Approximate values from a learned model

| formula | space group | theory | C_abs/V of a small sphere in water (700–1350 nm) [μm²/μm³] |
|---|---|---|---|
| Tc₅Ge₂As₅ | P4̄n2, #118 | ML-r2SCAN+rVV10 | 2.86 |